Machine-learning estimates, not calculations

When K2S (111) covered by SnF3 (100) is calculated with ML-predicted r2SCAN+rVV10, the separation work is 0.45 J/m2.
When WC (10-11) covered by PdCoO2 (01-12) is calculated with ML-predicted r2SCAN+rVV10, the separation work is 3.19 J/m2.
When CaZrO3 (100) covered by Si (100) is calculated with ML-predicted r2SCAN+rVV10, the separation work is 1.72 J/m2.
When ZrOS (110) covered by Sr2TiO4 (001) is calculated with ML-predicted r2SCAN+rVV10, the separation work is 1.02 J/m2.
We ran ML-predicted r2SCAN+rVV10 on RhSi (110) with a CuPd (110) overlayer (remark: this method has passed no lab check, and failed one on pairs that react) and found that its ideal work of separation (W_sep) is 3.38 J/m2.
We ran ML-predicted r2SCAN+rVV10 on ZnGeN2 (010) covered by Cu (110) (remark: this method failed a lab check: work of separation) and found that its separation work is 2.07 J/m2.
When MoSi2 (001) with a Ru (0001) overlayer is calculated with ML-predicted r2SCAN+rVV10 (remark: this method has passed no lab check, and failed one on pairs that react), the ideal work of separation (W_sep) is 4.68 J/m2.
We ran ML-predicted r2SCAN+rVV10 on TmNiSb (110) covered by HfRu (110) (remark: this method failed a lab check: work of separation) and found that its separation work is 3.39 J/m2.
We ran ML-predicted r2SCAN+rVV10 on RbHgF3 (100) covered by MgAu (110) (remark: this method failed a lab check: work of separation) and found that its separation work is 3.31 J/m2.
We ran ML-predicted r2SCAN+rVV10 on P63/mmc V2AlC(0001) on P3221 SiO2(10-11) (remark: this method failed a lab check: work of separation) and found that its separation work is 3.32 J/m2.
When P6/mmm BaAg5(10-10) on P-3m1 BaMg2P2(0001) is calculated with ML-predicted r2SCAN+rVV10 (remark: this method failed a lab check: work of separation), the separation work is 1.16 J/m2.
We ran ML-predicted r2SCAN+rVV10 on P42/n Nb3Si(100) on R-3 Mo3Te4(10-11) and found that its separation work is 2.09 J/m2.
We ran ML-predicted r2SCAN+rVV10 on P4/nmm ZrS(001) on Fm-3m Co(110) and found that its separation work is 2.28 J/m2.
We ran ML-predicted r2SCAN+rVV10 on Y3Ge5 (001) covered by Ir (100) and found that its separation work is 4.47 J/m2.
When RbHoS2 (0001) covered by Au (111) is calculated with ML-predicted r2SCAN+rVV10 (remark: this method failed a lab check: work of separation), the separation work is 0.35 J/m2.
When SrHg (100) covered by ScB2 (10-11) is calculated with ML-predicted r2SCAN+rVV10, the separation work is 1.68 J/m2.
We ran ML-predicted r2SCAN+rVV10 on SnF4 (001) covered by KAs (001) and found that its separation work is 0.89 J/m2.
When SrS (100) covered by BaMgF4 (010) is calculated with ML-predicted r2SCAN+rVV10, the separation work is 0.78 J/m2.
We ran ML-predicted r2SCAN+rVV10 on Pm-3m HfIr3(100) on Pm-3m FeRh(110) and found that its separation work is 5.13 J/m2.
When Ag2SeO4 (001) covered by TiN (100) is calculated with ML-predicted r2SCAN+rVV10 (remark: this method failed a lab check: work of separation), the separation work is 1.49 J/m2.
We ran ML-predicted r2SCAN+rVV10 on PtSi (101) covered by TiB2 (0001) and found that its separation work is 4.72 J/m2.
We ran ML-predicted r2SCAN+rVV10 on Co(0001) on ThO2(110) (fluorite structure) (remark: this method failed a lab check: a work of adhesion's change between two substrates) and found that its ideal work of separation (W_sep) is 1.09 J/m2.
When Cu2MgSiS4 (010) covered by HfS2 (0001) is calculated with ML-predicted r2SCAN+rVV10, the separation work is 0.31 J/m2.
We ran ML-predicted r2SCAN+rVV10 on ScPt3 (100) covered by NbAu2 (10-10) and found that its separation work is 5.5 J/m2.